a-W$_{11}$Te$_{89}$ | ML-r²SCAN+rVV10 (remark: a learned potential made the glass) | formation energy: 0.07 eV/atom
amorphous 63.3In$_2$O$_3$·20.2Ga$_2$O$_3$·16.5SnO$_2$ | ML-r²SCAN+rVV10 (remark: a learned potential made the glass) | formation energy: -1.82 eV/atom
Fe$_{68}$P$_{28}$Ta$_4$ metallic glass | ML-DFT-r2SCAN (remark: a learned potential made the glass) | formation energy: -0.19 eV/atom
a-Si$_4$B$_{87}$C$_4$N$_5$ (1.938 g/cm3) | ML-r²SCAN+rVV10 (remark: a learned potential made the glass) | formation energy: 0.25 eV/atom
amorphous 36.1Ta$_2$O$_5$-61.1WO$_3$-2.8Nb$_2$O$_5$ (mol%) | ML-r²SCAN+rVV10 (remark: a learned potential made the glass) | formation energy: -2.63 eV/atom
a-Ge$_{56}$Te$_{20}$Se$_{24}$ | ML-r²SCAN+rVV10 (remark: a learned potential made the glass) | formation energy: 0.01 eV/atom
amorphous 58.5GeO$_2$-17Ga$_2$O$_3$-24.6ZnO (mol%) | ML-r²SCAN+rVV10 (remark: a learned potential made the glass) | formation energy: -1.77 eV/atom
amorphous 69.3Ta$_2$O$_5$-24.6TiO$_2$-6.1La$_2$O$_3$ (mol%) | ML-r²SCAN+rVV10 (remark: a learned potential made the glass) | formation energy: -3.12 eV/atom
amorphous 83.7HfO$_2$-16.3Lu$_2$O$_3$ (mol%) | ML-r²SCAN+rVV10 (remark: a learned potential made the glass) | formation energy: -3.75 eV/atom
amorphous 40.8P$_2$O$_5$-59.2BaO (mol%) | ML-r²SCAN+rVV10 (remark: a learned potential made the glass) | formation energy: -2.80 eV/atom
a-Sb$_{35}$Ge$_{19}$S$_{46}$ | ML-r²SCAN+rVV10 (remark: a learned potential made the glass) | formation energy: -0.13 eV/atom
amorphous Hf45Al42Zr13 oxide | ML-r²SCAN+rVV10 (remark: a learned potential made the glass) | formation energy: -3.53 eV/atom
amorphous 61.1GeO$_2$-24.9SiO$_2$-10.4TiO$_2$-3.6Bi$_2$O$_3$ (mol%) | ML-r²SCAN+rVV10 (remark: a learned potential made the glass) | formation energy: -2.15 eV/atom
amorphous 90.1CaO-9.9Ta$_2$O$_5$ (mol%) | ML-r²SCAN+rVV10 (remark: a learned potential made the glass) | formation energy: -3.13 eV/atom
amorphous 78La$_2$O$_3$-22Al$_2$O$_3$ (mol%) | ML-r²SCAN+rVV10 (remark: a learned potential made the glass) | formation energy: -3.61 eV/atom
a-Si$_{0.59}$P$_{0.41}$O$_{1.549}$N$_{0.437}$ | ML-r²SCAN+rVV10 (remark: a learned potential made the glass) | formation energy: -2.27 eV/atom
amorphous 81ZrO$_2$-19Y$_2$O$_3$ (mol%) | ML-r²SCAN+rVV10 (remark: a learned potential made the glass) | formation energy: -3.74 eV/atom
a-C$_{74}$B$_{26}$ (2.471 g/cm3) | ML-r²SCAN+rVV10 (remark: a learned potential made the glass) | formation energy: 0.50 eV/atom
amorphous Zr65Nb29Ti6 oxide | ML-r²SCAN+rVV10 (remark: a learned potential made the glass) | formation energy: -3.39 eV/atom
Ti$_{65}$Cu$_{15}$Hf$_{20}$ metallic glass | ML-DFT-r2SCAN (remark: a learned potential made the glass) | formation energy: 0.06 eV/atom
a-Si$_{0.92}$Ba$_{0.08}$O$_{0.96}$N$_{0.64}$ | ML-r²SCAN+rVV10 (remark: a learned potential made the glass) | formation energy: -2.15 eV/atom
amorphous Si81Sr11Nb8 oxide | ML-r²SCAN+rVV10 (remark: a learned potential made the glass) | formation energy: -3.01 eV/atom
amorphous Cr71Zn29 oxide | ML-r²SCAN+rVV10 (remark: a learned potential made the glass) | formation energy: -2.03 eV/atom
amorphous 38HfO$_2$-37GeO$_2$-25SiO$_2$ (mol%) | ML-r²SCAN+rVV10 (remark: a learned potential made the glass) | formation energy: -2.75 eV/atom
amorphous 60.1ZnO-36.3SnO$_2$-3.6Al$_2$O$_3$ (mol%) | ML-r²SCAN+rVV10 (remark: a learned potential made the glass) | formation energy: -1.77 eV/atom
Pt$_{66}$Ta$_{16}$P$_{18}$ metallic glass | ML-DFT-r2SCAN (remark: a learned potential made the glass) | formation energy: -0.49 eV/atom
Co$_{38}$Cu$_{26}$B$_{18}$Nb$_{18}$ metallic glass | ML-DFT-r2SCAN (remark: a learned potential made the glass) | formation energy: 0.02 eV/atom
a-Hf$_{0.78}$Sr$_{0.22}$O$_{1.104}$N$_{0.451}$ | ML-r²SCAN+rVV10 (remark: a learned potential made the glass) | formation energy: -3.05 eV/atom
a-Zr$_{0.91}$Si$_{0.09}$O$_{1.217}$N$_{0.522}$ | ML-r²SCAN+rVV10 (remark: a learned potential made the glass) | formation energy: -2.97 eV/atom
Co$_{54}$Si$_{24}$B$_{15}$Hf$_7$ metallic glass | ML-DFT-r2SCAN (remark: a learned potential made the glass) | formation energy: -0.23 eV/atom
amorphous 64ZrO$_2$-26SrO-10SiO$_2$ (mol%) | ML-r²SCAN+rVV10 (remark: a learned potential made the glass) | formation energy: -3.53 eV/atom
amorphous W26Si52B22 | ML-DFT-r2SCAN (remark: a learned potential made the glass) | formation energy: 0.17 eV/atom